ML-r²SCAN+rVV10 gives gallium zinc aluminum oxide glass (Ga₀.₅₆Zn₀.₂₆Al₀.₁₈O₁.₃₇) (remark: a learned potential made the glass) a cation coordination number (mean) of 4.41.